# Surrogate-model predictions (not first-principles results)

bilayer VSe2Br2; ML-r2SCAN+rVV10 (remark: this method failed a lab check); separation work 0.229 J/m²
BaTb₂CuO₅ (barium terbium copper oxide) (space group Pnma, orthorhombic); ML-r2SCAN meta-GGA; electronic dielectric constant 4.70
RaSr2Zr2O7 (space group Fmm2); ML-r2SCAN+U; predicted energy band gap 3.96 eV
Ba₄Nb₂TeO₁₂ (space group R3m, rhombohedral), Eu substituting for Ba, at the defect's most favorable μ limit; ML-r2SCAN with HSE06 band edges (remark: further charges may be stable); formation energy (EF = Eg/2) 0.21 eV
GeCF₄I (space group Pbca, orthorhombic), (102)-oriented surface; ML-r2SCAN meta-GGA; VBM depth below vacuum 7.07 eV
LiTa₄P₅ (lithium tantalum phosphide) (space group Cmcm, orthorhombic), (110)-oriented surface; ML-r2SCAN meta-GGA; surface formation energy 1.30 J/m²
ZrMo₂O₈(111̄) (C2/c)/FeSe₂(101) (Pnnm) heterointerface; ML-r2SCAN+rVV10 with HSE06 band edges; valence-band edge of ZrMo₂O₈ above that of FeSe₂ -3.11 eV
Fe₂GeMo₂O₁₁ (space group Cmmm, orthorhombic); ML-HSE06 hybrid DFT; predicted energy band gap 2.41 eV